These calculated values have been blurred a little, so none is exact

bixbyite In2O3 (space group Ia-3), nearest-neighbour configuration of Mg at a site normally held by In and substitutional Zr on the In site by approximate HSE06 => neutral complex dissociation energy 2.74 eV
wurtzite AlN, extra H atom between lattice sites directly beside the Li-on-Al substitution by approximate HSE06 => neutral complex dissociation energy 5.59 eV
monoclinic HfO2, N on O's site next to Nb on Hf's site by approximate HSE06 => binding energy of the +5 complex -0.61 eV
sapphire (Al2O3), Zn on Al's site next to Zn on Al's site by approximate HSE06 => binding energy (positive if they attract) (Zn_Al(0) + Zn_Al(+1) → Zn_Al–Zn_Al(+1)) 0.19 eV
β-Ga2O3, Be_Ga-S_O complex by approximate HSE06 (remark: S_O(+4) may not be converged; the host may rearrange around S_O(+4)) => binding energy (positive if they attract) (Be_Ga(-1) + S_O(+4) → Be_Ga–S_O(+3)) 2.91 eV
3C-SiC, nearest-neighbor pair of substitutional boron on the silicon sublattice and an aluminum atom occupying a silicon site by approximate HSE06 => association energy for Al_Si(-1) + B_Si(-1) → Al_Si–B_Si(-2) -0.44 eV
diamond cubic Si (space group Fd-3m), nearest-neighbour pair of substitutional B on the Si site and Pt occupying one Si site by approximate HSE06 => fixed-charge binding energy for B_Si(-1) + Pt_Si(0) → B_Si–Pt_Si(-1) 0.24 eV
β-Si3N4, first-neighbour pair formed by the C_N substitutional defect and the O_i defect by approximate HSE06 => charge-conserving binding energy for C_N(0) + O_i(0) → C_N–O_i(0) 1.73 eV
HfZrO4 (space group Pc), Si on the Hf sublattice next to C substituting for O, an ordered alloy by approximate HSE06 (remark: the host may rearrange around C_O(+4)) => binding energy for E_F pinned at mid-gap 2.75 eV